Estimated by a model fitted to DFT

bixbyite indium oxide, S-Zn pair (S_O–Zn_In) by ML-estimated hybrid DFT (HSE06) (remark: shallow levels aren't counted) -> (5+/3+) level relative to the valence band maximum 1.19 eV
corundum (alumina), Cu-O pair (Cu_Al–O_i) by surrogate hybrid DFT (HSE06) (remark: shallow levels aren't counted) -> (0/-) level relative to the valence band maximum 2.04 eV
ceria (CeO2) (Fm-3m), Si on O's site next to W on Ce's site by ML-estimated hybrid DFT (HSE06) (remark: shallow levels aren't counted) -> (+/0) level relative to the valence band maximum 2.4 eV
zincite (zinc oxide), C-Ca pair (C_Zn–Ca_Zn) by ML-estimated hybrid DFT (HSE06) -> Eb (isolated defects minus complex) for (C_Zn-Ca_Zn)× from C_Zn× + Ca_Zn× 0.56 eV